Machine-learning estimates, not calculations

[estimated r2SCAN+rVV10] C2/c BiVO4(010) on R-3 BaSnF6(10-10): work of separation = 0.49 J/m²
[estimated r2SCAN+rVV10] Pm-3m LaCd(111) on Pm-3m CuAu3(100): work of separation = 3.39 J/m²
[estimated r2SCAN+rVV10] Ba4Ta2O9(0001) on FeAs2(001): work of separation = 0.54 J/m²
[estimated r2SCAN+rVV10] Pnma CaH2(011) on Cmce BaB2Se6(001): work of separation = 0.42 J/m²
[estimated r2SCAN+rVV10] ThSe(100) on Zr3AlN(021): work of separation = 1.92 J/m²
[estimated r2SCAN+rVV10] K2PdCl4(001) on PbS(110): work of separation = 0.37 J/m²
[estimated r2SCAN+rVV10] Fm-3m Al(110) on I-42d CuInTe2(110) (remark: this method failed a lab check: work of separation): work of separation = 0.81 J/m²
[estimated r2SCAN+rVV10] CuAu(101) on NiSi2(111) (fluorite structure) (remark: this method has passed no lab check, and failed one on pairs that react): work of separation = 2.58 J/m²
[estimated r2SCAN+rVV10] Pnma NiSi(011) on C2 Ni5Ge3(110): work of separation = 3.14 J/m²
[estimated r2SCAN+rVV10] Cu2GeTe3(121) on Tc(0001): work of separation = 2.43 J/m²
[estimated r2SCAN+rVV10] F-43m BN(110) on Pnma ScAlO3(001): work of separation = 1.9 J/m²
[estimated r2SCAN+rVV10] NbAu2(10-10) on Mg2Ge(110) (remark: this method failed a lab check: work of separation): work of separation = 2.8 J/m²
[estimated r2SCAN+rVV10] HoTe(100) on TaNi3(010): work of separation = 2.97 J/m²
[estimated r2SCAN+rVV10] P63/mcm Zr5Si3(10-10) on P-3m1 Co2AlSi2(01-11): work of separation = 3.4 J/m²
[estimated r2SCAN+rVV10] Pca21 ZrO2(100) on I41/a CaZnF4(001): work of separation = 2.08 J/m²
[estimated r2SCAN+rVV10] TaAs2(10-1) on Mo3Si(100): work of separation = 2.88 J/m²